We used a machine-learned model to estimate what the named method would give for every value below; these are not calculations or measurements. Some random noise has been added.

Next is a single Sb2V defect in silicon-I after capturing the C_i defect, where surrogate DFT-HSE06 puts the incremental binding energy (separate cluster and interstitial minus the combined complex, all neutral) at 4.32 eV.
When the boron-sulfur pair (B_{i}–S_{i}) in α-germanium is treated with surrogate DFT-HSE06, the complex binding energy for neutral defects (energy released on pairing) is about 1.10 eV.
If surrogate DFT-HSE06 is used for the dopant-decorated vacancy AsSe3V in diamond cubic Si (remark: all defects neutral), the resulting overall binding energy is about 10.0 eV.
According to surrogate DFT-HSE06, the binding energy (positive if they attract) (between neutral defects) for the Y–Pd complex (YSi–PdSi) in zinc-blende SiGe (ordered alloy) equals 1.3 eV.
The surrogate DFT-HSE06 number for the interstitial detachment energy (cost of moving the added interstitial far from the cluster, all species neutral) of interstitial B trapped by a vacancy with one P on neighbouring lattice sites in diamond-cubic germanium (Fd-3m) is 5.2 eV.
For a hydrogen–titanium defect pair (H_Ge–Tiᵢ) in α-Ge, the pairing energy for neutral pair from neutral constituents (energy released on pairing) at the surrogate DFT-HSE06 level of theory is about 2.7 eV.
In the case of the Sb2Se2V cluster in silicon-I (remark: all defects neutral), the overall binding energy from surrogate DFT-HSE06 is 8.9 eV.
The surrogate DFT-HSE06 result for the Eb (energy cost of separating the pair) for neutral pair from neutral constituents of Ni on Si's site next to Pt on Si's site in diamond cubic Si (Fd-3m) is about 0.27 eV.
The surrogate DFT-HSE06 result for the binding energy (positive if they attract) (between neutral defects) of the complex formed by Fe on a lattice site and vanadium on a lattice site in diamond-cubic Ge (No. 227) is about 2.3 eV.
The sequential binding energy (energy with which the preformed neutral cluster holds one further neutral interstitial) obtained with surrogate DFT-HSE06 for an extra F atom between lattice sites attached to a complex of one vacancy and four Bi on adjoining lattice sites in diamond-cubic Ge (Fd-3m) is 0.74 eV.
